Surrogate-model predictions

When V(110)/rock salt-type TaN(110) is calculated with estimated r2SCAN+rVV10 (remark: this method has passed no lab check, and failed one on pairs that react), the work of separation is 4.94 J/m².
When Zn(0001)/ZnTiO3(10−14) is calculated with estimated r2SCAN+rVV10 (remark: this method failed a lab check: a work of adhesion's change between two substrates), the work of separation is 0.63 J/m².